Surrogate-model predictions for materials that may not exist (not first-principles results):

When an Al interstitial (Al_i) in BaAlSnH (space group P3m1, trigonal) is calculated with ML-DFT-HSE06 (remark: further charges may be stable), the transition level above valence band (+1/0) is 1.04 eV. When the interface between Ru (0001) and scheelite-type CaWO4 (112) is calculated with ML-r2SCAN+rVV10 with HSE06 band edges, the electron barrier is 1.45 eV. We ran ML-DFT-r2SCAN on a neutral Te vacancy (Vac_Te) in V3Te4 (space group C2/m, monoclinic) (in the tellurium-rich limit) and found that its formation energy is 2.73 eV. When CoAuF6 (space group P312, trigonal) is calculated with ML-DFT-r2SCAN, the static dielectric constant is 7.1. We ran ML-DFT-r2SCAN on Ta4AgC3S3 (space group Imm2, orthorhombic) and found that its shear modulus is 55 GPa. We ran ML-r2SCAN with hybrid band edges on the Ti0.6Al0.4O1.31N0.33/GaN heterojunction (remark: a learned potential made the glass; this method failed a lab check) and found that its electron barrier is 0.67 eV. We ran ML-r2SCAN+rVV10 on monolayer ZrSe3 supported on ZrC (100) and found that its unrelaxed work of separation is 1.00 J/m². We ran ML-DFT-r2SCAN on fluorine in copper at 700 K and found that its free energy of segregation to grain boundaries is -0.92 eV.